| formula | symmetry | system | method | surface energy per unit area [J/m²] |
|---|---|---|---|---|
| Mn3Zn3Cu2AgAu3 | Cmcm | (110) surface | ML-DFT (r2SCAN) | 1.24 |